| Compound | Space group | Case | Method | Remark | (0/−) level relative to the valence band maximum [eV] |
|---|---|---|---|---|---|
| InSiP3 | Pnma, no. 62 | substitutional germanium on the phosphorus site (Ge_{P}) | ML-DFT-HSE06 | further charges may be stable | 0.0 |
| Al4In6O15 | R3 | interstitial In | ML-DFT-HSE06 | further charges may be stable | 4.0 |
| BaZr2O5 | Pnma, no. 62 | interstitial oxygen (O_{i}) | ML-r2SCAN with HSE06 band edges | further charges may be stable | 2.3 |
| CaSiN2 | Pbca, no. 61 | substitutional nickel on the calcium site (Ni_{Ca}) | ML-r2SCAN with HSE06 band edges | further charges may be stable | 2.1 |
| Cu2CdSiTe2S2 | Fmm2 | N on S's site | ML-r2SCAN with HSE06 band edges | further charges may be stable | 0.1 |
| Sr2GaTaO6 | Fm-3m, no. 225 | oxygen vacancy (V_{O}) | ML-r2SCAN with HSE06 band edges | further charges may be stable | 4.7 |
| Ag2Mo2O7 | P-1 | Mn on Mo's site | ML-DFT-HSE06 | further charges may be stable | 0.9 |
| ordered BeGe0.5Si0.5P2 | I-4, no. 82 | substitutional aluminum on the germanium site (Al_{Ge}) | ML-r2SCAN with HSE06 band edges | further charges may be stable | 0.0 |